Approximate values from a learned model for possibly hypothetical materials (not simulated directly)

Task: estimate the ML-r2SCAN+U result for Na₃Nb(MnO₄)₃ in P-1.
Answer: hole density of states mass 7 m_e

Q: What does ML-r2SCAN+rVV10 give for Li₂PrI₅ in Pnma?
A: The hole density of states mass is 2.4 m_e.

Q: What does ML-r2SCAN+rVV10 give for germanium monosulfide in P-1?
A: The hole density of states mass is 1.3 m_e.

Q: What does ML-r2SCAN give for Rb₂MgTeO₄ in P2₁/m?
A: The hole density of states mass is 7 m_e.

Task: estimate the ML-r2SCAN result for Li₈SBr₃Cl₃ in R-3m.
Answer: hole density of states mass 5 m_e

Q: What does ML-r2SCAN give for CdZnS2 in Pmc21?
A: The hole density of states mass is 1.5 m_e.

Task: estimate the ML-r2SCAN+U result for Nb3O5F in Pm.
Answer: hole density of states mass 3.6 m_e

Task: estimate the ML-r2SCAN result for CrGeB₂NO₄ in Pmc2₁.
Answer: hole density of states mass 4 m_e

Q: What does ML-r2SCAN+rVV10 give for phosphorus pentafluoride in P2/m?
A: The hole density of states mass is 17 m_e.

Task: estimate the ML-r2SCAN+U+rVV10 result for PdGa₂F₄Cl₄ in C2/m.
Answer: hole density of states mass 9 m_e

Q: What does ML-r2SCAN+U give for Ni₂FeNbO₆ in R3?
A: The hole density of states mass is 10 m_e.

Task: estimate the ML-r2SCAN+rVV10 result for NbTe₃I in P-1.
Answer: hole density of states mass 2.7 m_e

Task: estimate the ML-r2SCAN+rVV10 result for Fe₂MnSnTeSe₃ in R3.
Answer: hole density of states mass 2.8 m_e

Task: estimate the ML-r2SCAN+rVV10 result for Tl2SeCl6 in Fm-3m.
Answer: hole density of states mass 10 m_e

Q: What does ML-r2SCAN give for LiCa2IO6 in Pmn21?
A: The hole density of states mass is 9 m_e.

Task: estimate the ML-r2SCAN+rVV10 result for K₂Pd₃S₄ in Fmmm.
Answer: hole density of states mass 3.1 m_e